Surrogate-model predictions

Crystal, Functional, Remark, Interfacial work of separation [J/m^2]
Fm-3m Cu (111) on I41/a BaAu2O4 (110), ML-estimated r2SCAN+rVV10, this method failed a lab check: work of separation, 1.99
R-3 BaSnF6 (01-12) on I-42m Ag2BaGeS4 (001), ML-estimated r2SCAN+rVV10, -, 0.41
Cmc21 Si2N2O (110) on P3121 BeF2 (10-10), ML-estimated r2SCAN+rVV10, -, 2.69
Imm2 Cu2GeTe3 (101) on Fd-3m C (110), ML-estimated r2SCAN+rVV10, this method failed a lab check: work of separation, 2.33
Pnma ZrGe (010) on Cmcm HfSi2 (010), ML-estimated r2SCAN+rVV10, -, 3.18
I4/mcm Ni2B (211) on P63/mmc Os (0001), ML-estimated r2SCAN+rVV10, -, 5.15
P4/mmm TiAlN2 (001) [rock salt (100)] on P4/nmm BaZrN2 (001), ML-estimated r2SCAN+rVV10, this method failed a lab check: work of separation, 1.6
P63/mmc Mg (0001) on Pnma BaCu2Se2 (101), ML-estimated r2SCAN+rVV10, this method failed a lab check: work of separation, 1.1
Li2O (110)/Bi (0001) interface, ML-estimated r2SCAN+rVV10, this method failed a lab check: a work of adhesion's change between two substrates, 0.3
Pnma NiSi (011) on C2/m HgCdO2 (100), ML-estimated r2SCAN+rVV10, this method failed a lab check: work of separation, 1.77
Cmcm TaB(010) on I4/mmm WSi2(001), ML-estimated r2SCAN+rVV10, -, 5.56
P21 HfZrO4 (10-2) [ferroelectric hafnia (210)] on P63mc GaN (11-20), ML-estimated r2SCAN+rVV10, -, 1.61
Cmcm Nb2B3 (010) on P63mc CdBr2 (0001) [4H polytype], ML-estimated r2SCAN+rVV10, this method failed a lab check: work of separation, 0.83
I4/mcm CoSn2 (100) on I-42m Cu2ZnGeSe4 (101), ML-estimated r2SCAN+rVV10, this method failed a lab check: work of separation, 1.05
Pm-3m ThTe(100) on Pm-3m CuAu3(100), ML-estimated r2SCAN+rVV10, -, 3.78
C2/m Ti8Se3(20-1) on Immm V3B4(110), ML-estimated r2SCAN+rVV10, -, 4.47